| formula | symmetry | method | ε_2 at 5 eV excluding the intraband (Drude) term |
|---|---|---|---|
| CaTi₂CuPt₃ | Cmcm | ML-DFT-r2SCAN | 9.4 |